Estimated by a model fitted to DFT

* 4H-CSi [P6_3mc], migration of the Nb interstitial, 1+ charge state: ML-predicted hybrid DFT (HSE06) migration barrier 2.86 eV
* monoclinic HfO2 [P2_1/c], Ti–Mn complex (Ti_Hf–Mn_i): ML-hybrid DFT (HSE06) pairing energy for (Ti_Hf-Mn_i)′ from Ti_Hf′ + Mn_i^{×} (positive if bound) 0.62 eV
* diamond cubic Si, N–Na complex (N_i–Na_i): estimated hybrid DFT (HSE06) pairing energy for EF at the CBM (positive if bound) 1.2 eV